Predictions of a model fitted to DFT for materials that may not exist

We ran ML-r²SCAN+rVV10 with HSE06 band edges on the Cd(0001)–BaO-terminated cubic perovskite-type BaTiO₃(001) interface and found that its electron barrier height is 1.35 eV.